| compound | space group | theory | root mean square (RMS) electron velocity on the Fermi surface [×10⁵ m/s] |
|---|---|---|---|
| trigonal SrMg4Zr8In3 | P-3m1, #164 | ML-DFT (r2SCAN) | 2.54 |